gold (001) deposited on lanthanum oxyorthosilicate (−101) by ML-r²SCAN+rVV10 with HSE06 band edges → Schottky barrier height for electrons 3.5 eV
Fd-3m germanium (100)/C2/m indium germanate (110) by ML-r²SCAN+rVV10 with HSE06 band edges → band offset VBM(Ge) − VBM(In2Ge2O7) 3.9 eV